Neural-network predictions for real and hypothetical materials.

Q: What does ML-r2SCAN+rVV10 give for the (2-1-16) face of Li2RaGeS4 (R3) (from the bulk band edges)?
A: The VBM depth below vacuum is 5.6 eV.

Task: estimate the ML-HSE06 result for the (001) face of Ga2SnSe4 (Cccm) (from the bulk band edges).
Answer: VBM depth below vacuum 5.4 eV

Task: estimate the ML-HSE06 result for the (111) face of LiMg2AlTe4 (I-42m) (from the bulk band edges).
Answer: VBM depth below vacuum 6.3 eV

Q: What does ML-HSE06 give for the (100) face of ScLaTe3 (P2_1/m) (from the bulk band edges)?
A: The VBM depth below vacuum is 5.3 eV.

Q: What does ML-HSE06 give for the (02-3) surface of Sr6Ca9Si5H5N15 (P-1) (from the bulk band edges)?
A: The VBM depth below vacuum is 3.3 eV.

Task: estimate the ML-r2SCAN result for the (11-1) face of Ba2YbSbO6 (P2_1/c) (from the bulk band edges).
Answer: VBM depth below vacuum 4.4 eV

Q: What does ML-r2SCAN give for the (010) face of La3Si2O8Cl (Pnma) (from the bulk band edges)?
A: The VBM depth below vacuum is 6.7 eV.

Q: What does ML-HSE06 give for the (100) surface of SeO2 (P212121) (from the bulk band edges)?
A: The VBM depth below vacuum is 7.9 eV.